# Learned estimates of DFT results for possibly hypothetical materials (not simulated directly)

Formula & Functional & Remark & Result \\
\hline
junction between AlxGa1−xSb (x = 0.875) and In0.5625Al0.4375As0.9375P0.0625, coherently strained to (001)-oriented InP & ML-HSE06 + SOC & this method failed a lab check & valence band offset (Al0.875Ga0.125Sb relative to In0.5625Al0.4375As0.9375P0.0625) 0.8 eV \\
junction between In0.4375Ga0.5625As0.75Sb0.25 and Cd0.375Mg0.625S0.75Se0.125Te0.125, coherently strained to (001)-oriented GaP & ML-HSE06 + SOC & this method failed a lab check & valence band offset (In0.4375Ga0.5625As0.75Sb0.25 relative to Cd0.375Mg0.625S0.75Se0.125Te0.125) 1.8 eV \\
In0.125Ga0.875Sb/InP on MgS0.5Te0.5(110) & ML-HSE06 + SOC & this method failed a lab check & valence band offset (In0.125Ga0.875Sb relative to InP) 1.1 eV \\
junction between Ge and GaAs0.0625P0.75Sb0.1875, coherently strained to (001)-oriented Si0.75Ge0.25 & ML-HSE06 + SOC & this method failed a lab check & valence band offset (Ge relative to GaAs0.0625P0.75Sb0.1875) 0.6 eV \\
junction between InAs and Hg0.0625Zn0.9375S0.125Te0.875, coherently strained to (001)-oriented InP & ML-HSE06 + SOC & this method failed a lab check & valence band offset (InAs relative to Hg0.0625Zn0.9375S0.125Te0.875) 0.1 eV \\
junction between AlxGa1−xN (x = 0.25) and In0.0625Al0.875Ga0.0625N, coherently strained to (0001)-oriented AlN & ML-HSE06 + SOC & this method failed a lab check & valence band offset (Al0.25Ga0.75N relative to In0.0625Al0.875Ga0.0625N) 0.5 eV \\
GaAs0.6875Sb0.3125/AlAs on InP(001) & ML-HSE06 + SOC & this method failed a lab check & valence band offset (GaAs0.6875Sb0.3125 relative to AlAs) 0.8 eV \\
junction between In0.25Al0.125Ga0.625As and GaAs1−xPx (x = 0.5625), coherently strained to (001)-oriented GaAs0.625Sb0.375 & ML-HSE06 + SOC & this method failed a lab check & valence band offset (In0.25Al0.125Ga0.625As relative to GaAs0.4375P0.5625) 0.0 eV \\
junction between In0.4375Al0.5Ga0.0625Sb and Hg0.1875Zn0.5Mg0.3125S0.1875Te0.8125, coherently strained to (001)-oriented AlSb & ML-HSE06 + SOC & this method failed a lab check & valence band offset (In0.4375Al0.5Ga0.0625Sb relative to Hg0.1875Zn0.5Mg0.3125S0.1875Te0.8125) 0.8 eV \\
junction between InxGa1−xAs (x = 0.8125) and Al0.3125Ga0.6875As0.8125P0.1875, coherently strained to (001)-oriented InP & ML-HSE06 + SOC & this method failed a lab check & valence band offset (In0.8125Ga0.1875As relative to Al0.3125Ga0.6875As0.8125P0.1875) 0.1 eV \\
junction between Si1−xGex (x = 0.875) and Si1−xGex (x = 0.5), coherently strained to (110)-oriented Ge & ML-HSE06 + SOC & this method failed a lab check & valence band offset (Si0.125Ge0.875 relative to Si0.5Ge0.5) 0.2 eV \\
junction between Si1−xGex (x = 0.40625) and Si, coherently strained to (001)-oriented Si0.6875Ge0.3125 & ML-HSE06 + SOC & this method failed a lab check & valence band offset (Si0.59375Ge0.40625 relative to Si) 0.3 eV \\